S2P3 (Fmmm) / ML-DFT-r2SCAN / ε∞ (r2SCAN) 5.23